Estimated by a model fitted to DFT

[ML-estimated r2SCAN+rVV10] anti-ThCr2Si2-type Gd₂BiO₂(001) on face-centered cubic Au(111): work of separation = 2.72 J/m²
[ML-estimated r2SCAN+rVV10] cubic HfW₂(111) on rhombohedral In₆WO₁₂(0001) (remark: this method failed a lab check: work of separation): work of separation = 3.43 J/m²
[ML-estimated r2SCAN+rVV10] B2 PrHg(110) on orthorhombic Ir₃Si₄(100): work of separation = 2.57 J/m²
[ML-estimated r2SCAN+rVV10] orthorhombic NiSi(001) on monoclinic MoO₂(100): work of separation = 1.92 J/m²
[ML-estimated r2SCAN+rVV10] monoclinic Pd₇Se₂(100) on pyroxene-type BiGaO₃(100) (remark: this method failed a lab check: work of separation): work of separation = 1.16 J/m²
[ML-estimated r2SCAN+rVV10] rhombohedral Sb(011̄5) on rhombohedral Sb₂Te₃(0001) (remark: this method failed a lab check: work of separation): work of separation = 0.24 J/m²
[ML-estimated r2SCAN+rVV10] Pm-3n Nb3Sn(100) on P42/mnm V8N(110): work of separation = 4.36 J/m²
[ML-estimated r2SCAN+rVV10] Al(111) on top of C-terminated WC(0001) (remark: this method has passed no lab check, and failed one on pairs that react): work of separation = 5.65 J/m²